{"compound": "KTaO₃/YScₓLu₁₋ₓO₃ (x = 0.25) interface, coherently strained to (001)-oriented SrTiO₃", "method": "an ML model of a dielectric-dependent hybrid + spin-orbit coupling", "remark": "this method failed a lab check", "hole barrier from the first layer into the second [eV]": -0.58}
{"compound": "Ru (0001)/single-layer PtTe₂ contact", "method": "ML-r²SCAN+rVV10", "unrelaxed work of separation [J/m²]": 1.93}